Approximate values: calculated results with some random noise added.

Applied to the arsenic dopant replacing silicon at site 4 of plane 2, next to 1 Ni, 2 Ge and 2 Si atoms, at the interface between Si₀.₅Ge₀.₅ and amorphous Ni₀.₅₀(Si,Ge)0.50 (sample 4), approximate HSE06 with spin–orbit coupling gives the segregation energy relative to the bulk as about -1.2 eV.
The segregation energy relative to the bulk that approximate HSE06 with spin–orbit coupling (Ansatz) assigns to As_Si at the a-Ti₀.₃₃(Si,Ge)0.67/Si₀.₅Ge₀.₅ contact (sample 4, plane 4, site 1, neighbours: 1 Ge, 3 Si) is -0.34 eV.
The table lists the approximate r2SCAN (VASP, unrelaxed, k points: 4) segregation energy relative to the bulk for S_Si at the a-Ti₀.₃₃(Si,Ge)0.67/Si₀.₅Ge₀.₅ contact (sample 4, plane 4, site 1, neighbours: 1 Ge, 3 Si) as about -0.65 eV.
Evaluating the segregation energy relative to the bulk for As in place of Ge in the film of an a-Ti₀.₅₀(Si,Ge)0.50-on-Si₀.₅Ge₀.₅ contact (site 17 of wide sample 3, coordination 5 Ti + 1 Ge + 3 Si) with approximate HSE06 with spin–orbit coupling (Ansatz) gives -1.24 eV.
Modelling wide model 5 of the a-Ti₀.₅₀Si₀.₅₀/Si interface with P_Si in plane 4 (site 7, 4 Si in the first shell) with approximate HSE06 (Ansatz, unrelaxed), one finds that the segregation energy relative to the bulk is -0.46 eV.
Density functional theory with approximate r2SCAN (VASP, relaxed) puts the segregation energy relative to the bulk for Ga for Si in plane 4 (site 1, with 4 Si as neighbours) at a contact of amorphous Ti0.50Si0.50 on Si, sample 6 at about -0.09 eV.
Modelling the arsenic dopant replacing silicon at film site 7, next to 5 Ti and 3 Si atoms, in sample 11 of an amorphous Ti₀.₅₀Si₀.₅₀ contact to silicon with approximate r2SCAN (VASP, relaxed), one finds that the segregation energy relative to the bulk is about -0.60 eV.
Q: What is the approximate HSE06 with spin–orbit coupling segregation energy relative to the bulk for As substituting for Ge in an amorphous Ti₀.₅₀(Si,Ge)0.50 contact film on Si₀.₅Ge₀.₅ (sample 6, site 6, 5 Ti and 2 Si neighbors)? A: -1.31 eV.
If approximate HSE06 with spin–orbit coupling is used for interstitial S in the amorphous film of an a-Ti₀.₅₀(Si,Ge)0.50/Si₀.₅Ge₀.₅ contact (site 3, 2 Ti, 2 Ge and 2 Si neighbors, sample 17), the resulting segregation energy relative to the bulk is -2.7 eV.
The predicted segregation energy relative to the bulk for Sn for Ge in plane 4 (site 5, with 1 Ge and 3 Si as neighbours) at a contact of amorphous Ti0.50(Si,Ge)0.50 on Si0.5Ge0.5, wide sample 3, using approximate r2SCAN (VASP, relaxed, force limit: 0.01, spin orbit: False), is about -0.06 eV.
